Task: estimate the ML-r2SCAN result for a crystalline Ta/a-HfSiO4 gate stack (remark: a learned potential made the glass).
Answer: unrelaxed work of separation 2.6 J/m²

Task: estimate the ML-r2SCAN+rVV10 result for the neutral Se vacancy (VSe) in CrTa3Se6 (P6_322, hexagonal) (Se-rich).
Answer: defect formation energy 3.7 eV

Task: estimate the ML-r2SCAN result for the neutral Re vacancy (VRe) in NaReSiO6 (C2/c, monoclinic) (Re-rich).
Answer: defect formation energy 11.7 eV

Task: estimate the ML-r2SCAN result for a crystalline NbZrN2/a-ZrO2 gate stack (remark: a learned potential made the glass).
Answer: unrelaxed work of separation 2.4 J/m²

Q: What does ML-r2SCAN give for the neutral O vacancy (Vac_O) in VCrO3 (R3c, rhombohedral) (O-rich)?
A: The defect formation energy is 5.7 eV.

Task: estimate the ML-r2SCAN+rVV10 result for a film of ScS (100) on Na3AgO2 (001) (remark: this method failed a lab check).
Answer: work of separation 1.1 J/m²

Task: estimate the ML-r2SCAN result for ordered Cs0.5K3Rb0.5OsRuO6 (P-3, trigonal) (remark: without LO-TO splitting).
Answer: top optical phonon 802 cm⁻¹

Task: estimate the ML-r2SCAN+rVV10 with HSE06 band edges result for Se vacancy in CaSe (Pbcm) (in the growth that favours it most) (remark: further charges may be stable).
Answer: formation energy with Fermi level in mid gap 0.0 eV

Task: estimate the ML-r2SCAN result for a single iridium impurity atom in face-centered cubic zirconium.
Answer: heat of solution from its element -1.0 eV

Task: estimate the ML-r2SCAN result for PrAgFe (I4/mmm).
Answer: plasma frequency 3.0 eV

Q: What does ML-RPBE give for a (112)-oriented surface of BaIrO2 (Cmcm, orthorhombic)?
A: The adsorption energy of H by RPBE is -0.5 eV.

Task: estimate the ML-DD-RSH-CAM result for a W dopant on a Ta site (WTa) in γ-Ba4Ta2O9 (P6_3/m, hexagonal) (remark: further charges may be stable).
Answer: transition level above valence band (0/-1) 5.8 eV